formula	space group	system	method	remark	transition level above valence band (0/-1) [eV]
Al5As3S3	Pmm2, no. 25	O-on-As substitution	ML-HSE06 hybrid DFT	further charges may be stable	1.64
InGaF4	C2/m, no. 12	interstitial F	ML-HSE06 hybrid DFT	further charges may be stable	1.05
SiSe2 (silicon diselenide)	Ibam, no. 72	Cr-on-Si substitution	ML-r²SCAN+rVV10 with HSE06 band edges	further charges may be stable	1.31
ThOS (thorium oxysulfide)	P4/nmm, no. 129	Cl-on-O substitution	ML-r²SCAN with HSE06 band edges	further charges may be stable	2.58
Cs4HgAs2	R-3m, no. 166	Cs vacancy	ML-r²SCAN+rVV10 with HSE06 band edges	further charges may be stable	0.39
AgCuCdSiTe4	I-4, no. 82	B-on-Si substitution	ML-HSE06 hybrid DFT	further charges may be stable	0.05
YF3	Pnma	Ga on Y's site	ML-HSE06 hybrid DFT	further charges may be stable	6.92
MgCd2ZnTe4	I-4, no. 82	Ni-on-Zn substitution	ML-HSE06 hybrid DFT	further charges may be stable	1.36
Ag2CdGeTe2Se2	C2, no. 5	I-on-Se substitution	ML-r²SCAN+rVV10 with HSE06 band edges	further charges may be stable	0.78
Ca3AlP3	Pnma, no. 62	Mg-on-Al substitution	ML-HSE06 hybrid DFT	further charges may be stable	0.08
C10H6Cl4O2P2	P2_1, no. 4	P vacancy	ML-HSE06 hybrid DFT	further charges may be stable	2.68
K2TeO3 (potassium tellurite)	P-3, no. 147	N-on-Te substitution	ML-HSE06 hybrid DFT	further charges may be stable	2.69
KSb(VO4)2	P-3, no. 147	K vacancy	ML-r²SCAN with HSE06 band edges	further charges may be stable	1.12
ScPtSb	F-43m, no. 216	Zn-on-Sb substitution	ML-r²SCAN with HSE06 band edges	further charges may be stable	0.00
Mg4Mn9O13	R3m, no. 160	interstitial O	ML-HSE06 hybrid DFT	further charges may be stable	1.68
BeTiAs2	I-42d, no. 122	As-on-Ti antisite defect	ML-r²SCAN with HSE06 band edges	further charges may be stable	1.06
antifluorite lithium oxide	-	Ga-on-Li substitution	ML-r²SCAN with HSE06 band edges	further charges may be stable	6.16
Ru2Ge3	Pbcn, no. 60	Ga-on-Ge substitution	ML-r²SCAN with HSE06 band edges	further charges may be stable	0.00
SrS3 (strontium trisulfide)	P-42_1m, no. 113	N-on-S substitution	ML-DD-RSH-CAM	further charges may be stable	2.03
V2O5	Pnma	Si on V's site	ML-DD-RSH-CAM	further charges may be stable	3.01
Tl3SrBiTe4	Cm	Pb on Tl's site	ML-DD-RSH-CAM	further charges may be stable	0.91
BaTm2O4	Pnma	Tm vacancy	ML-r²SCAN with HSE06 band edges	further charges may be stable; 4f levels left out	1.06
W2SeS3	Pm, no. 6	N-on-Se substitution	ML-HSE06 hybrid DFT	further charges may be stable	0.13
BaSiAsP	I2_12_12_1, no. 24	P vacancy	ML-HSE06 hybrid DFT	further charges may be stable	1.02
Ca2SnGeS4	Cm, no. 8	S-on-Sn antisite defect	ML-r²SCAN with HSE06 band edges	further charges may be stable	0.26
LiSi2BN4	I-4, no. 82	N-on-B antisite defect	ML-DD-RSH-CAM	further charges may be stable	3.86
Hg2Ti3O8	C2/c, no. 15	Hg-on-Ti antisite defect	ML-DD-RSH-CAM	further charges may be stable	1.51
WMoS4	Amm2, no. 38	Br-on-S substitution	ML-r²SCAN+rVV10 with HSE06 band edges	further charges may be stable	1.46
La2Pb2O7	C2/m, no. 12	Ga-on-Pb substitution	ML-r²SCAN with HSE06 band edges	further charges may be stable	1.21
BaW4O8(PO4)2	I-42m	Se on O's site	ML-r²SCAN with HSE06 band edges	further charges may be stable	2.24
MgGe(InO3)2	R-3	Sn on In's site	ML-r²SCAN with HSE06 band edges	further charges may be stable	3.91
TlCuZn2As2S6	I222, no. 23	O-on-As substitution	ML-DD-RSH-CAM	further charges may be stable	1.31